PtSiAs in P21 by ML-r2SCAN meta-GGA -> average electron effective mass 0.4 mₑ
CsCaHF2 in P4/mmm by ML-r2SCAN meta-GGA -> average electron effective mass 0.8 mₑ
KZnAuSe2 in Cmme by ML-r2SCAN+rVV10 -> average electron effective mass 0.4 mₑ
CsAsP2O8 in P-3 by ML-r2SCAN meta-GGA -> average electron effective mass 1.5 mₑ
GdAg2F5 in Pnma by ML-r2SCAN meta-GGA -> average electron effective mass 0.5 mₑ
Mg2InWO6 in P1 by ML-r2SCAN+U -> average electron effective mass 2.1 mₑ
Cs2Ta3Cl9 in C2/m by ML-r2SCAN+rVV10 -> average electron effective mass 12 mₑ
KAg11V12F72 in C2/m by ML-r2SCAN meta-GGA -> average electron effective mass 20 mₑ
Mg3Be4P4S in R-3m by ML-r2SCAN+rVV10 -> average electron effective mass 0.4 mₑ
YMgAlS4 in Imma by ML-r2SCAN meta-GGA -> average electron effective mass 0.3 mₑ
Cs2SeCl4 in I4/mmm by ML-r2SCAN+rVV10 -> average electron effective mass 1.0 mₑ
Ba6Si2NF in P21 by ML-r2SCAN+rVV10 -> average electron effective mass 0.5 mₑ